Surrogate-model predictions for real and hypothetical materials (not calculations):

Compound & Symmetry & Theory & Quasi-static Q$_{LSPR}$ (−ε$_1$/ε$_2$) at 633 nm \\
\hline
orthorhombic LaYUNi$_3$Ge$_4$Ir$_2$ & Amm2, #38 & ML-DFT (r2SCAN) & 0.03 \\
monoclinic Ti$_3$Co$_2$Np$_2$ & C2/m, #12 & ML-DFT (r2SCAN) & 0.02 \\
orthorhombic Mg$_3$Ca & Pmmn, #59 & ML-DFT (r2SCAN) & 2.00 \\
monoclinic NbIr & P2$_1$/m, #11 & ML-DFT (r2SCAN) & 0.00 \\
LaAu3Zn2 & Cmcm & ML-DFT (r2SCAN) & 0.44 \\
tetragonal PtIrCu$_6$ & P4/mmm, #123 & ML-DFT (r2SCAN) & 0.50 \\
tetragonal Sn$_3$ZrSr & I$\bar{4}$m2, #119 & ML-DFT (r2SCAN) & 0.01 \\
tetragonal GaZn$_{12}$ & I4/mmm, #139 & ML-DFT (r2SCAN) & 2.23 \\
tetragonal Pd$_{15}$Sb$_4$Te & P4/mmm, #123 & ML-DFT (r2SCAN) & 0.21 \\
tetragonal InPt$_9$Hf$_2$ & P4/mmm, #123 & ML-DFT (r2SCAN) & 0.00 \\
cubic Al$_{12}$PdSc$_4$ & Im$\bar{3}$m, #229 & ML-DFT (r2SCAN) & 0.09 \\
tetragonal Pt$_7$PdNi$_{14}$Co$_2$Mg$_8$ & P4/mmm, #123 & ML-DFT (r2SCAN) & 0.52 \\
Ag3NiCo2In3 & P-62m & ML-DFT (r2SCAN) & 0.25 \\
hexagonal Mn$_2$Ca & P6$_3$/mmc, #194 & ML-DFT (r2SCAN) & 0.36 \\
Sc4CSe3 & Cmmm & ML-DFT (r2SCAN) & 0.00 \\
orthorhombic Zn$_6$Au$_5$La$_3$ & Immm, #71 & ML-DFT (r2SCAN) & 0.48 \\
tetragonal PdTiPt$_2$ & P4/mmm, #123 & ML-DFT (r2SCAN) & 0.00 \\
tetragonal SnIn$_9$Mg$_2$ & P4/mmm, #123 & ML-DFT (r2SCAN) & 2.69 \\
hexagonal Mg$_4$Si$_5$ & P6$_3$/mcm, #193 & ML-DFT (r2SCAN) & 0.08 \\
Mg6ZnHf2 & C2/m & ML-DFT (r2SCAN) & 0.36 \\
orthorhombic PdIrPt$_2$Sc$_2$ & Ibam, #72 & ML-DFT (r2SCAN) & 0.01 \\
orthorhombic MgCr & Cmme, #67 & ML-DFT (r2SCAN) & 0.12 \\
LaPd3As2 & C2/m & ML-DFT (r2SCAN) & 0.03 \\
rhombohedral GaZn$_2$Al$_3$Y$_2$ & R3, #146 & ML-DFT (r2SCAN) & 0.06 \\
orthorhombic In$_3$Nb$_4$B$_4$ & Pmc2$_1$, #26 & ML-DFT (r2SCAN) & 0.00 \\
Ba8Ni2F3 & Cmmm & ML-DFT (r2SCAN) & 0.19 \\
hexagonal Zn$_2$Zr & P6$_3$/mmc, #194 & ML-DFT (r2SCAN) & 0.18 \\
rhombohedral Ni$_2$YSe$_2$ & R$\bar{3}$m, #166 & ML-r2SCAN+rVV10 & 0.05 \\
orthorhombic Ir$_2$Ni$_5$Sc & Immm, #71 & ML-DFT (r2SCAN) & 0.33 \\
orthorhombic Zn$_4$La$_3$ & Cmcm, #63 & ML-DFT (r2SCAN) & 0.45 \\
rhombohedral IrNi$_3$Y$_2$ & R$\bar{3}$m, #166 & ML-DFT (r2SCAN) & 0.18 \\
tetragonal Pd$_9$TiMg$_2$ & P4/mmm, #123 & ML-DFT (r2SCAN) & 0.22 \\